None of the values below was calculated or measured; each is a machine-learned estimate of what the named method would yield. Some random noise has been added.

As for the CoAl(110)/C54-type TiSi$_2$(111) boundary decorated with 3.3e14 atoms/cm² of boron (remark: this method has passed no lab check, and failed one on pairs that react), the film-substrate work of separation (including relaxation, with the impurity remaining on the surface where it is more stable) with ML-estimated r²SCAN+rVV10 comes out at 3.2 J/m^2.
In the case of Al(111) on Zr-ended ZrB$_2$(0001) with oxygen at an areal density of 6.6 nm^-2 trapped beneath the film (remark: this method has passed no lab check, and failed one on pairs that react), the relaxed separation work from ML-estimated r²SCAN+rVV10 is about 1.7 J/m^2.
The table lists the ML-estimated r²SCAN+rVV10 work of separation (relaxed, with the impurity staying on whichever surface gives the lower energy) for the Cu(001)/ZrN(001) junction incorporating 3.6 atoms of sulfur per square nanometre (remark: this method has passed no lab check, and failed one on pairs that react) as about 1.51 J/m^2.
With ML-estimated r²SCAN, the relaxed interfacial work of separation for the interface between Sr(001) and ZrC(001) containing a sheet density of 1.0e15 hydrogen atoms per cm² (remark: not checked against measurements) is 0.9 J/m^2.
Note on Al-ended Ti$_2$AlC(0001) covered first with 6.2e14 atoms/cm² of phosphorus and then with Ca(111) (remark: not checked against measurements): relaxed work of separation (impurity left on the energetically preferred surface) with ML-estimated r²SCAN is 1.9 J/m^2.
The ML-estimated r²SCAN+rVV10 prediction for the work of separation (relaxed, with the impurity staying on whichever surface gives the lower energy) of the Au(111)/Si-ended La$_2$SiO$_5$(010) boundary decorated with 8.1 titanium atoms per square nanometre (remark: this method failed a lab check: a work of adhesion's change between two substrates) is 1.93 J/m^2.
